Machine-learning estimates, not calculations

w-AlN, Sc_Al–K_Al complex
functional: estimated HSE06
E_b for n-type limit, E_F = E_c (positive if bound): 0.05 eV

4H-SiC (P63mc), Cd on C's site next to Sn on Si's site
functional: estimated HSE06
E_b for (Cd_C–Sn_Si)^{+} from Cd_C^{+} + Sn_Si^{0} (positive if bound): 0.22 eV

m-HfO2, Mg_Hf–Lu_Hf complex
functional: estimated HSE06
E_b for E_F = E_v + E_g/2 (positive if bound): -0.33 eV

h-BN (P63/mmc), interstitial F next to interstitial N
functional: surrogate HSE06
E_b for neutral pair from neutral constituents (positive if bound): 3.2 eV

α-Al2O3, F_i–Ca_Al complex
functional: ML-estimated HSE06
E_b for (Ca_Al–F_i)^{+} from Ca_Al^{0} + F_i^{+} (positive if bound): 1.15 eV

α-SnO (P4/nmm), F on O's site next to interstitial Cu
functional: surrogate HSE06
E_b for (F_O–Cu_i)^{2+} from F_O^{+} + Cu_i^{+} (positive if bound): -0.19 eV

beta-Ga2O3 (C2/m), Si on Ga's site next to Sr on Ga's site
functional: ML-estimated HSE06
E_b for (Si_Ga–Sr_Ga)^{+} from Si_Ga^{+} + Sr_Ga^{0} (positive if bound): 0.36 eV

zinc blende Si0.5Ge0.5 (F-43m), Sc_Ge–Pd_Si complex, an ordered alloy
functional: ML-HSE06
E_b for (Pd_Si–Sc_Ge)^{-} from Pd_Si^{0} + Sc_Ge^{-} (positive if bound): 0.5 eV

anatase TiO2 (I41/amd), Cu_i–Be_i complex
functional: ML-HSE06
E_b for (Be_i–Cu_i)^{+} from Be_i^{2+} + Cu_i^{+} + 2 e⁻ (positive if bound): -0.03 eV

wurtzite GaN (P63mc), In on Ga's site next to K on Ga's site
functional: ML-HSE06
E_b for E_F = E_v + E_g/2 (positive if bound): -0.06 eV

CaF2 (Fm-3m), Mo on Ca's site next to interstitial H
functional: ML-predicted HSE06
E_b for n-type limit, E_F = E_c (positive if bound): 0.03 eV

wurtzite BeO, H_i–Sc_Be complex
functional: ML-predicted HSE06
E_b for (Sc_Be–H_i)^{2-} from Sc_Be^{-} + H_i^{-} (positive if bound): 0.51 eV

rutile SnO2 (P42/mnm), N on O's site next to interstitial Cl
functional: ML-estimated HSE06
E_b for (N_O–Cl_i)^{+} from N_O^{0} + Cl_i^{+} (positive if bound): 0.39 eV

zinc blende InP, C_i–Si_In complex
functional: ML-HSE06
E_b for neutral pair from neutral constituents (positive if bound): 1.23 eV

wurtzite ZnO (P63mc), Y_Zn–Ga_O complex
functional: ML-HSE06
E_b for (Ga_O–Y_Zn)^{2+} from Ga_O^{+} + Y_Zn^{+} (positive if bound): -0.28 eV

quartz-type GeO2, Ti_Ge–Ca_Ge complex
functional: surrogate HSE06
E_b for neutral pair from neutral constituents (positive if bound): 0.78 eV

beta-Si3N4, H_i–Zr_Si complex
functional: ML-estimated HSE06
E_b for (Zr_Si–H_i)^{3-} from Zr_Si^{2-} + H_i^{-} (positive if bound): -0.15 eV

ordered Hf0.5Zr0.5O2 (Pc), W_Zr–La_Zr complex, an ordered alloy
functional: ML-predicted HSE06
E_b for (La_Zr–W_Zr)^{4-} from La_Zr^{-} + W_Zr^{3-} (positive if bound): -0.07 eV

2H-MoS2 (P63/mmc), Zn_Mo–N_S complex
functional: surrogate HSE06
E_b for (N_S–Zn_Mo)^{0} from N_S^{0} + Zn_Mo^{0} (positive if bound): 0.32 eV

ZB GaAs, Zn_Ga–Lu_Ga complex
functional: ML-estimated HSE06
E_b for (Lu_Ga–Zn_Ga)^{-} from Lu_Ga^{0} + Zn_Ga^{-} (positive if bound): 0.03 eV

CuAu-I ordered In0.5Ga0.5As, S_As–Mg_In complex, an ordered alloy
functional: surrogate HSE06
E_b for (Mg_In–S_As)^{0} from Mg_In^{-} + S_As^{+} (positive if bound): 0.56 eV

hafnon (HfSiO4), Na_Si–C_O complex
functional: ML-HSE06
E_b for E_F = E_v + E_g/2 (positive if bound): 2.78 eV

zircon-type ZrSiO4, Mn_Si–Be_Si complex
functional: surrogate HSE06
E_b for p-type limit, E_F = E_v (positive if bound): -0.27 eV

baddeleyite (ZrO2), Li_i–Ca_Zr complex
functional: ML-HSE06
E_b for (Ca_Zr–Li_i)^{+} from Ca_Zr^{0} + Li_i^{+} (positive if bound): 0.32 eV

zinc blende GaP (F-43m), S_P–Ag_Ga complex
functional: estimated HSE06
E_b for (Ag_Ga–S_P)^{-} from Ag_Ga^{2-} + S_P^{+} (positive if bound): 1.16 eV

α-quartz SiO2 (P3221), H_i–Cd_Si complex
functional: ML-predicted HSE06
E_b for (Cd_Si–H_i)^{+} from Cd_Si^{0} + H_i^{+} (positive if bound): 1.39 eV

InGaZnO4 (P2/m), W_In–Hf_Zn complex, an ordered alloy
functional: ML-HSE06
E_b for (Hf_Zn–W_In)^{5+} from Hf_Zn^{2+} + W_In^{3+} (positive if bound): -1.39 eV

cuprite (Cu2O), V_O–P_Cu complex
functional: ML-HSE06
E_b for (P_Cu–V_O)^{0} from P_Cu^{0} + V_O^{0} (positive if bound): 0.15 eV

tetragonal SrTiO3 (I4/mcm), Mg_Ti–Ga_O complex
functional: ML-estimated HSE06
E_b for (Ga_O–Mg_Ti)^{2-} from Ga_O^{0} + Mg_Ti^{2-} (positive if bound): 0.17 eV

bixbyite In2O3 (Ia-3), N on O's site next to P on In's site
functional: ML-predicted HSE06
E_b for (N_O–P_In)^{5+} from N_O^{3+} + P_In^{2+} (positive if bound): 0.14 eV

cubic diamond (C), P_C–Li_C complex
functional: ML-HSE06
E_b for neutral pair from neutral constituents (positive if bound): 5.76 eV

A-type La2O3, Li_i–Be_i complex
functional: ML-estimated HSE06
E_b for (Be_i–Li_i)^{-} from Be_i^{0} + Li_i^{-} (positive if bound): 0.23 eV